Rough figures, taken from calculations and perturbed at random.

[approximate HSE] The binding energy Eb (energy released on pairing) for neutral pair from neutral constituents for Ca on Al's site next to O on N's site in wurtzite AlN (P63mc) is 6.15 eV.
In this work, the binding energy Eb (energy released on pairing) for neutral pair from neutral constituents for B on Ga's site next to a vacancy of N in wurtzite GaN (P63mc) at the approximate HSE level is about 0.85 eV.
Next is the La_{Hf}–Ta_{Hf} center in orthorhombic Hf1 O2 (#29), where approximate HSE puts the binding energy Eb (energy released on pairing) for neutral pair from neutral constituents at 4.2 eV.
The short answer is that the approximate HSE binding energy Eb (energy released on pairing) for neutral pair from neutral constituents for B on N's site next to N on B's site in h-BN (P63/mmc) is 7.0 eV.
Approximate HSE | the Sn_{C}–H_{i} center in diamond (C) | binding energy Eb (energy released on pairing) for neutral pair from neutral constituents | about -0.02 eV
Entry for the S_{C}–Si_{C} center in 4H-SiC: approximate HSE binding energy Eb (energy released on pairing) for neutral pair from neutral constituents = about -0.3 eV.
Note that the approximate HSE binding energy Eb (energy released on pairing) for neutral pair from neutral constituents for the Be_{Ga}–Vac_{Ga} center in CuAu-I ordered In0.5Ga0.5As (alloy in an ordered configuration) (remark: Be_Ga–v_Ga(0) can rearrange into a lower defect; the host may rearrange around Be_Ga–v_Ga(0); Be_Ga–v_Ga can rearrange into a lower defect; v_Ga can rearrange into a lower defect) is about 0.51 eV.
Turning to the Si_{In}–W_{In} center in bixbyite In2O3 (#206), the approximate HSE binding energy Eb (energy released on pairing) for neutral pair from neutral constituents amounts to about -0.52 eV.
Within approximate HSE, the binding energy Eb (energy released on pairing) for neutral pair from neutral constituents for Mg on In's site next to N on O's site in bixbyite In2O3 (Ia-3) comes to about 1.10 eV.
For Al on B's site next to Al on B's site in h-BN (P63/mmc) (remark: Al_B–Al_B(0) has rearranged away from the named sites), we find the approximate HSE binding energy Eb (energy released on pairing) for neutral pair from neutral constituents to be about 0.47 eV.
What does approximate HSE give for the binding energy Eb (energy released on pairing) for neutral pair from neutral constituents of the Sc_{Hf}–W_{Hf} center in monoclinic HfO2 (#14)? 3.42 eV.
As for the C_{B}–O_{N} center in zincblende BN, the binding energy Eb (energy released on pairing) for neutral pair from neutral constituents with approximate HSE comes out at about 2.9 eV.
Applied to the Au_{Si}–Vac_{Si} center in diamond cubic Si (#227), approximate HSE gives the binding energy Eb (energy released on pairing) for neutral pair from neutral constituents as about 2.95 eV.
Modelling the Ti_{Al}–Zr_{Al} center in α-Al2O3 (#167) with approximate HSE, one finds that the binding energy Eb (energy released on pairing) for neutral pair from neutral constituents is about 1.3 eV.
We consider the Vac_{O}–Vac_{Zr} center in zircon (ZrSiO4) (remark: the host may rearrange around v_Zr(0)), for which the approximate HSE binding energy Eb (energy released on pairing) for neutral pair from neutral constituents is 6.5 eV.
